Surrogate-model predictions

Crystal, Functional, Remark, Work of separation [J/m²]
C15 YNi2 (110) on trigonal GeO2 (10-11), ML-r2SCAN+rVV10, this method failed a lab check: work of separation, 3.43
cubic ScAl3 (111) on hexagonal PdTe (10-10), ML-r2SCAN+rVV10, -, 1.69
tetragonal BaNb7O9 (001) on hexagonal Ru (0001), ML-r2SCAN+rVV10, -, 1.79
MAX-phase Ti2GaN (10-11) on hexagonal MgB2 (10-10), ML-r2SCAN+rVV10, -, 3.63
orthorhombic FeAl3Si2 (001) on defect chalcopyrite ZnIn2Te4 (100), ML-r2SCAN+rVV10, this method failed a lab check: work of separation, 1.22
tetragonal AgAuF4 (101) on scheelite-type SrZnF4 (101), ML-r2SCAN+rVV10, -, 0.59
P6/mmm HfB2(11-20) on P6/mmm YSi2(10-10), ML-r2SCAN+rVV10, -, 2.86
P-3m1 La2O2Se(01-11) on I-42d CuGaS2(101), ML-r2SCAN+rVV10, -, 0.54
Imm2 Cu2GeTe3(010) on P42/nmc Nb4O5(201), ML-r2SCAN+rVV10, -, 1.18
Fm-3m PrH2(110) on F-43m AgI(110), ML-r2SCAN+rVV10, this method failed a lab check: work of separation, 0.99
tetragonal WSi2 (001) on cubic Ir (110), ML-r2SCAN+rVV10, -, 5.21
tetragonal TiAl (110) on B27-TiB (001), ML-r2SCAN+rVV10, -, 3.55
cubic V3Sn (100) on orthorhombic Zr2Se (110), ML-r2SCAN+rVV10, -, 3
Fm-3m Al(100) on Pm-3m TiTc(111), ML-r2SCAN+rVV10, -, 4.88
orthorhombic AuSn4 (010) on cubic BaNbO3 (100), ML-r2SCAN+rVV10, -, 1.11
interface between Os (0001) and MoSi-terminated Mo3Si (001), ML-r2SCAN+rVV10, "this method has passed no lab check, and failed one on pairs that react", 4.93
Fd-3m HfMo2(100) on P2/c GdTaO4(001), ML-r2SCAN+rVV10, this method failed a lab check: work of separation, 2.5
orthorhombic ZnSiN2 (010) on monoclinic BiVO4 (010), ML-r2SCAN+rVV10, -, 2.11
tetragonal BiOCl (001) on orthorhombic Bi2SiO5 (110), ML-r2SCAN+rVV10, -, 0.22
interface between Ag (001) and B-terminated ScB2 (0001), ML-r2SCAN+rVV10, "this method has passed no lab check, and failed one on pairs that react", 2.89
orthorhombic ZrSi (001) on tetragonal CoPt (001), ML-r2SCAN+rVV10, -, 4.29
tetragonal CaHI (001) on tetragonal AcOCl (001), ML-r2SCAN+rVV10, -, 0.21
orthorhombic Cs2P3 (001) on rhombohedral GaF3 (01-12), ML-r2SCAN+rVV10, -, 0.64
hexagonal Ta2GaC (0001) on C15 YPt2 (111), ML-r2SCAN+rVV10, -, 5.01
Pbcm PbO(100) on Fdd2 PtF4(010), ML-r2SCAN+rVV10, -, 0.69
rhombohedral GeSb2Te4 (0001) on tetragonal BaO2 (001), ML-r2SCAN+rVV10, -, 0.31
orthorhombic BaCu2Se2 (100) on tetragonal PrOBr (001), ML-r2SCAN+rVV10, -, 0.42
fcc Cu (111) on orthorhombic Ti3B4 (001), ML-r2SCAN+rVV10, -, 3.14
I-42d SiO2(001) on Pca21 HfO2(110), ML-r2SCAN+rVV10, -, 2.52
cubic HoTl (111) on orthorhombic P (010), ML-r2SCAN+rVV10, this method failed a lab check: work of separation, 1.79
orthorhombic SrNbO3 (100) on hexagonal ScB2 (0001), ML-r2SCAN+rVV10, -, 3.65
interface between Ta (110) and YSi (010), ML-r2SCAN+rVV10, "this method has passed no lab check, and failed one on pairs that react", 2.45